Estimated by a model fitted to DFT

- Cmcm ScGe2(001) on Pnma TlAgTe(100): ML-r2SCAN+rVV10 (remark: this method failed a lab check: work of separation) work of separation (WoS) 0.8 J m-2
- Fm-3m Al(100) on Pnma Sb2S3(101): ML-r2SCAN+rVV10 (remark: this method failed a lab check: work of separation) work of separation (WoS) 0.9 J m-2
- Pm-3m PrMg(100) on Pm-3m ThTe(111): ML-r2SCAN+rVV10 work of separation (WoS) 1.7 J m-2
- Pt3Ge (211) deposited on TiSb2 (112): ML-r2SCAN+rVV10 work of separation (WoS) 2.6 J m-2